Estimates for ideal, clean interfaces

fluorite-type NiSi2 (111) on monoclinic Ga2Se3 (010)
functional: estimated r2SCAN+rVV10
remark: this method failed a lab check: work of separation
work of separation: 0.77 J/m²

delafossite PtCoO2 (0001) on NaCl-type HoAs (100)
functional: estimated r2SCAN+rVV10
work of separation: 3.81 J/m²

tetragonal AlInP2 (100) [zincblende (110)] on cubic NaCl (100)
functional: estimated r2SCAN+rVV10
work of separation: 0.42 J/m²

hexagonal Tc (0001) on hexagonal HfB2 (0001)
functional: estimated r2SCAN+rVV10
work of separation: 5.49 J/m²

tetragonal RbAgO (110) on rhombohedral ZnSnF6 (01-12)
functional: estimated r2SCAN+rVV10
work of separation: 0.59 J/m²

Co(0001) on LaPO4(001) (monazite structure)
functional: estimated r2SCAN+rVV10
remark: this method failed a lab check: a work of adhesion's change between two substrates
work of separation: 0.83 J/m²

body-centered tetragonal In (110) on tetragonal Hf5Te4 (110)
functional: estimated r2SCAN+rVV10
work of separation: 0.96 J/m²

perovskite CaSnO3 (100) on orthorhombic SrHfO3 (001)
functional: estimated r2SCAN+rVV10
work of separation: 3.22 J/m²

hexagonal Hf5Si3 (10-10) on double perovskite Ca3WO6 (001)
functional: estimated r2SCAN+rVV10
remark: this method failed a lab check: work of separation
work of separation: 2.08 J/m²

orthorhombic ScGe (111) on trigonal SrMg2As2 (10-11)
functional: estimated r2SCAN+rVV10
remark: this method failed a lab check: work of separation
work of separation: 0.9 J/m²

marcasite-type CuSe2 (101) on hexagonal Hf (0001)
functional: estimated r2SCAN+rVV10
work of separation: 4.18 J/m²

orthorhombic Cu2GeTe3 (101) on fcc Co (100)
functional: estimated r2SCAN+rVV10
work of separation: 2.17 J/m²